ML-r2SCAN predicts that the (010) surface of Mn3O5(OH) (space group Cm) has an ionization energy of 5.55 eV. ML-r2SCAN+rVV10 gives the (001) surface of AgAl3As2Te2 (space group P-4m2) an ionization energy of 4.84 eV. ML-r2SCAN+rVV10 predicts that a Ba3SnGe3Se(210) slab (space group Pnma) has an ionization energy of 3.45 eV. ML-r2SCAN+rVV10 gives a K4AgBiTe(11-20) slab (space group R3m) an ionization energy of 2.53 eV. ML-r2SCAN gives a LaTaO4(010) slab (space group P2/c) an ionization energy of 7.26 eV. ML-r2SCAN+U predicts that a Mn3Hg2Ge4F20(10-2) slab (space group P21) has an ionization energy of 7.17 eV. ML-r2SCAN+rVV10 gives a BSBr(001) slab (space group P212121) an ionization energy of 6.59 eV. ML-r2SCAN+rVV10 gives the (110) surface of C5H5Br2N (space group Pca21) an ionization energy of 6.14 eV. ML-r2SCAN gives a Ba2BeZn3P4(001) slab (space group P21/m) an ionization energy of 3.37 eV. ML-r2SCAN predicts that the (101) surface of NaAgB2Te4 (space group Cc) has an ionization energy of 4.97 eV. ML-r2SCAN predicts that an In2ICl5(001) slab (space group P21/m) has an ionization energy of 7.45 eV. ML-r2SCAN predicts that the (11-1) surface of BeGaSiN3 (space group Cc) has an ionization energy of 5.99 eV. ML-r2SCAN gives the (110) surface of Cu6GeWS8 (space group F-43m) an ionization energy of 5.02 eV. ML-r2SCAN predicts that the (010) surface of Ca10Be9Ge2P10 (space group Fdd2) has an ionization energy of 3.33 eV. ML-r2SCAN predicts that a La3NbO7(110) slab (space group P-1) has an ionization energy of 5.36 eV. ML-r2SCAN+rVV10 gives a CdSnSb2(110) slab (space group Pna21) an ionization energy of 4.68 eV. ML-r2SCAN predicts that a GeCl2(101) slab (space group P42/mnm) has an ionization energy of 6.31 eV. ML-r2SCAN gives a GeO2(021) slab (space group Pbca) an ionization energy of 8.34 eV. ML-r2SCAN+rVV10 gives a KAg3TeSe(-111) slab (space group P-1) an ionization energy of 4.58 eV. ML-r2SCAN+rVV10 gives a NaBaBP2(111) slab (space group Fmmm) an ionization energy of 3.62 eV. ML-r2SCAN+rVV10 gives an InTe2Se(010) slab (space group P21/c) an ionization energy of 5.08 eV. ML-r2SCAN gives a Ti(OH)4(210) slab (space group Fdd2) an ionization energy of 7.12 eV. ML-r2SCAN+rVV10 predicts that a Ba3Ga2As4(001) slab (space group C2/c) has an ionization energy of 3.59 eV. ML-r2SCAN+U gives a CaMn3Tc4O12(111) slab (space group Im-3) an ionization energy of 4.62 eV. ML-r2SCAN predicts that the (211) surface of K2BaSnSe4 (space group I-42m) has an ionization energy of 4.59 eV. ML-r2SCAN predicts that the (11-1) surface of DyTaO4 (space group P2/c) (remark: 4f levels left out) has an ionization energy of 7.27 eV. ML-r2SCAN gives the (101) surface of La(SeH)2Br (space group P21/m) an ionization energy of 6.15 eV. ML-r2SCAN+rVV10 predicts that an AgCd2AlTe4(103) slab (space group I-42m) has an ionization energy of 5.41 eV. ML-r2SCAN predicts that a DyOF(101) slab (space group P4/nmm) (remark: 4f levels left out) has an ionization energy of 6.38 eV. ML-r2SCAN gives a LaTlGa2O6(110) slab (space group Cmc21) an ionization energy of 6.28 eV. ML-r2SCAN predicts that a (10-1) slab of Mg5O4(O2) (space group C2/m) has an ionization energy of 5.31 eV. ML-r2SCAN+U gives the (001) surface of Ca2La2Th2SnO11 (space group P4/n) an ionization energy of 5.16 eV.